crystal, symmetry, case, theory, median lifetime (heat carriers) [ps]
BaNb2O3(PO4)2, R-3c, at 300 K, ML-r²SCAN, 1.5
Mg3WO6, R-3, at 300 K, ML-r²SCAN, 7
Rb3SbSeS3, R3c, at 300 K, ML-r2SCAN+rVV10, 3.1
Sr5Sb3F, I4/mcm, at 300 K, ML-r2SCAN+rVV10, 5
TbMoO4F, C2/m, at 300 K, ML-r²SCAN, 5
CaSnSe3, P2_12_12_1, at 300 K, ML-r2SCAN+rVV10, 6
AgSc5S8, F-43m, at 300 K, ML-r2SCAN+rVV10, 19
Sc3In3VSe8, R-3m, at 300 K, ML-r2SCAN+rVV10, 2.6